# ML estimates for known or invented materials

Task: estimate the ML-HSE06+SOC result for the Hg0.6875Zn0.3125S0.0625Te0.9375–CdSe heterointerface, strained to CdTe (001) (remark: this method failed a lab check).
Answer: ΔEc (CdSe relative to Hg0.6875Zn0.3125S0.0625Te0.9375) 0.18 eV

Q: What does ML-r2SCAN with HSE06 band edges give for RuZn3 on β-Ga2O3(100) (remark: this method failed a lab check)?
A: The electron injection barrier is 0.39 eV.

Task: estimate the ML-RPBE result for a (01-12) slab of Pt4Pd5La3Ca5 (R3m).
Answer: CH3 adsorption energy (RPBE) 0.60 eV

Q: What does ML-DFT (r2SCAN) give for a (01-14) slab of RhNaK2H6 (P-3m1) (from the bulk band edges)?
A: The valence band maximum below the vacuum level is 4.60 eV.

Q: What does ML-DFT (r2SCAN) give for Mn2Pd5Pb (C2/m)?
A: The ωp is 3.50 eV.

Q: What does ML-r2SCAN+rVV10 with HSE06 band edges give for hexagonal TiB2(0001) on rhombohedral KDyS2(0001) (remark: this method failed a lab check; 4f levels left out)?
A: The electron injection barrier is 2.98 eV.

Q: What does ML-HSE06+SOC give for the Zn0.625Cd0.375S0.8125Se0.1875–InGaAs (In fraction 0.1875) heterointerface, strained to Ge (110) (remark: this method failed a lab check)?
A: The ΔEc (In0.1875Ga0.8125As relative to Zn0.625Cd0.375S0.8125Se0.1875) is 0.05 eV.

Task: estimate the ML-DFT (r2SCAN) result for Hg6Nb7CaSb3O32 (P-1).
Answer: rigidity modulus 59 GPa